Surrogate-model predictions

* I4/mmm In(110) on P21/c TaON(100): ML-estimated r2SCAN+rVV10 (remark: this method failed a lab check: work of separation) work of separation 0.7 J/m^2
* osmium(0001) in contact with titanium monoboride (101): ML-estimated r2SCAN+rVV10 (remark: this method has passed no lab check, and failed one on pairs that react) work of separation 4.5 J/m^2